Estimated by a model fitted to DFT

When Nb on Zr's site next to interstitial Cl in monoclinic ZrO2 is calculated with estimated HSE06, the binding energy of the +3 complex is -0.26 eV.
We ran ML-estimated HSE06 on Be on B's site next to Ti on B's site in hexagonal BN (remark: shallow levels aren't counted) and found that its transition level above valence band (-1/-2) is 5.39 eV.
We ran ML-predicted HSE06 on a nearest-neighbor pair of an Y_Ti substitution and an Al atom occupying a Ti site in anatase TiO2 and found that its binding energy (positive if they attract) (Al_Ti(0) + Y_Ti(+1) → Al_Ti–Y_Ti(+1)) is 0.68 eV.
We ran surrogate HSE06 on B occupying one Hf site with an empty O lattice site as its nearest neighbour in monoclinic HfO2 and found that its pair binding energy at total charge +1 is 1.83 eV.
When Ge at an In site next to a Mn_i interstitial in crystalline InGaZnO4, with Ga and Zn ordered in rows is calculated with estimated HSE06, the association energy for Ge_In(+1) + Mn_i(0) → Ge_In–Mn_i(+1) is 0.22 eV.
We ran ML-predicted HSE06 on Cl on the N site paired with a N vacancy [+3] in wurtzite AlN and found that its migration enthalpy is 4.6 eV.
We ran surrogate HSE06 on Si on As's site next to interstitial Mn in zinc-blende GaAs and found that its neutral complex dissociation energy is 1.47 eV.
When P on Si's site next to interstitial vanadium (V, which isn't a vacancy) in diamond cubic Si (Fd-3m) is calculated with ML-predicted hybrid DFT (HSE06), the binding energy (positive if they attract) (Fermi level at mid-gap) is -0.22 eV.
We ran estimated HSE06 on Cl on C's site next to Se on Si's site in 3C-SiC (remark: shallow levels aren't counted) and found that its E_C − ε(+3/+2) is 1.21 eV.
We ran ML-predicted HSE06 on C on O's site next to interstitial O in zircon-type HfSiO4 and found that its defect-pair binding energy for C_O(-2) + O_i(-2) → C_O–O_i(-4) is -0.93 eV.
We ran surrogate HSE06 on B on Ga's site next to interstitial Cr in wurtzite GaN (P63mc) (remark: shallow levels aren't counted) and found that its +1/0 thermodynamic level (from VBM) is 2.58 eV.
When the interstitial N atom with charge 0 in β-Ga2O3 is calculated with estimated r2SCAN, the rate-limiting migration barrier is 1.21 eV.